Surrogate-model predictions

At the estimated r2SCAN+rVV10 level, cubic LaRu$_2$ (110)/rhombohedral BiFeO$_3$ (11$\bar{2}$0) (remark: this method failed a lab check: work of separation) shows a work of separation of 3.16 J/m².